| formula | symmetry | functional | modulus of rigidity (G) [GPa] |
|---|---|---|---|
| Cs$_{4}$Zr$_{4}$BiSb$_{3}$ | Pma2 | ML-r2SCAN+rVV10 | 11.2 |
| Tl5V3O12 | C2/c | ML-r2SCAN+U | 19.9 |
| TaB$_{2}$ | Cmcm | ML-r²SCAN | 221 |
| Zr$_{4}$Ge$_{3}$Si | Pmm2 | ML-r²SCAN | 81 |